These calculated values have been blurred a little, so none is exact

1. corundum (Al2O3), F on O's site next to a vacancy of O: approximate HSE06 0/-1 thermodynamic level (from VBM) 6.88 eV
2. quartz (SiO2) in P3221, C_Si-Ga_Si complex: approximate HSE06 (remark: the host may rearrange around C_Si–Ga_Si(+1)) location of ε(+1/0) above the valence band edge 0.15 eV
3. HfZrO4 in Pc, Ti on Hf's site, an ordered alloy: approximate HSE06 0/-1 level relative to the VBM 3.87 eV
4. 4H-SiC, Ga on the Si site next to Si at a C site: approximate HSE06 (remark: Ga_Si–Si_C can rearrange into a lower defect) transition level above valence band (0/-1) 1.21 eV
5. diamond-cubic Ge in Fd-3m, one H atom in an interstitial position and Si at a site normally held by Ge side by side: approximate HSE06 ε(+1/-1) above the valence band maximum 0.1 eV
6. monoclinic HfO2 in P21/c, N atom occupying an O site paired with Sr in place of one Hf atom: approximate HSE06 (remark: N_O–Sr_Hf(0) has rearranged away from the named sites; the host may rearrange around N_O–Sr_Hf(0)) thermodynamic charge transition level (+2/0) from the valence band 1.59 eV
7. crystalline InGaZnO4, with Ga and Zn ordered in rows, extra H atom between lattice sites next to a vacant Zn site: approximate HSE06 (remark: the host may rearrange around v_Zn–H_i(+2); a lower state of v_Zn–H_i(+2) may be missing; the host may rearrange around v_Zn–H_i(+1)) position of the +2/+1 level above the VBM 0.06 eV
8. silicon, As_Si-As_Si complex: approximate HSE06 thermodynamic +1/0 level above the valence band 1.03 eV
9. monoclinic ZrO2, one La atom in place of a host Zr atom immediately neighbouring N on the O sublattice: approximate HSE06 (remark: the host may rearrange around La_Zr–N_O(+4)) ε(+4/+3) − E_V 1.16 eV
10. rutile SnO2, Sb on Sn's site next to Zn on Sn's site: approximate HSE06 ε(+2/+1) above the valence band maximum 0.12 eV
11. zinc-blende InP, H at an interstitial site directly beside H at an interstitial site: approximate HSE06 position of the +2/0 level above the VBM 0.68 eV
12. diamond, As at a C site next to a S_C substitution: approximate HSE06 (remark: As_C–S_C(+1) has rearranged away from the named sites; the host may rearrange around As_C–S_C(+1); As_C–S_C(0) has rearranged away from the named sites; the host may rearrange around As_C–S_C(0)) transition level above valence band (+1/0) 2.45 eV
13. hexagonal GaN, N monovacancy with As substituting for N as its nearest neighbour: approximate HSE06 thermodynamic charge transition level (+3/+1) from the valence band 0.05 eV
14. hexagonal La2O3 in P-3m1, complex of a N_O substitution and Si replacing a La atom: approximate HSE06 energy of the +3/+2 transition above the valence band top 1.55 eV
15. β-Si3N4, nearest-neighbor pair of Si at a N site and C in place of one N atom: approximate HSE06 (remark: the host may rearrange around C_N–Si_N(+4); C_N–Si_N(+4) may not be converged; the host may rearrange around C_N–Si_N(+2)) transition level for +4/+2 relative to the VBM 0.09 eV
16. w-AlN, Ge on Al's site next to Zr on Al's site: approximate HSE06 transition level above valence band (0/-1) 4.56 eV
17. β-Ga2O3, N on O's site next to S on O's site: approximate HSE06 E(+3/+1) − E_VBM 1.64 eV
18. alpha-BeO, extra, interstitial H atom paired with a H atom at an interstitial site: approximate HSE06 transition level above valence band (+2/0) 3.76 eV
19. orthorhombic Si2N2O, N occupying one O site adjacent to N occupying one O site: approximate HSE06 ε(0/-2) above the valence band maximum 2.45 eV
20. zircon, ZrSiO4, 1NN complex of P occupying one Si site with a vacant Si site: approximate HSE06 (remark: the host may rearrange around P_Si–v_Si(+3); P_Si–v_Si(+3) has rearranged away from the named sites; the host may rearrange around P_Si–v_Si(+2); P_Si–v_Si can rearrange into a lower defect; a lower state of P_Si–v_Si(+2) may be missing; a lower state of P_Si–v_Si(+3) may be missing) +3/+2 thermodynamic level (from VBM) 0.48 eV
21. bixbyite Sc2O3, empty O lattice site as a nearest neighbour of N substituting for O: approximate HSE06 (remark: N_O–v_O(+6) may not be converged) location of ε(+6/+4) above the valence band edge 0.37 eV
22. bixbyite In2O3, vacant O site and a vacancy on the In sublattice side by side: approximate HSE06 (remark: the host may rearrange around v_In–v_O(+3); the host may rearrange around v_In–v_O(+2)) energy of the +3/+2 transition above the valence band top 0.13 eV
23. rhombohedral LaAlO3, Ca at a La site next to Ca on the La site: approximate HSE06 ε(+1/0) referenced to the valence band edge 0.33 eV
24. zinc-blende CdTe, P at a site normally held by Te and a vacancy left by a missing Te atom on neighbouring sites: approximate HSE06 (remark: the host may rearrange around P_Te–v_Te(-1)) transition level above valence band (+1/-1) 1.48 eV
25. HfSiO4 in I41/amd, P on the Si site: approximate HSE06 transition level for +1/-1 relative to the VBM 5.61 eV
26. cubic BN, S_N-H_i complex: approximate HSE06 (remark: S_N–H_i(+2) is lower with its parts further apart) transition level above valence band (+2/0) 2.72 eV
27. zinc-blende GaAs, Cu on Ga's site next to Ga on As's site: approximate HSE06 (remark: Cu_Ga–Ga_As can rearrange into a lower defect) 0/-1 charge-state transition energy above the VBM 1.05 eV
28. rutile GeO2, substitutional aluminum on the germanium sublattice beside substitutional aluminum on the germanium sublattice: approximate HSE06 -1/-2 ionization level above the VBM 1.08 eV
29. zinc-blende ZnSe, vacant selenium site: approximate HSE06 +2/0 ionization level above the VBM 1.57 eV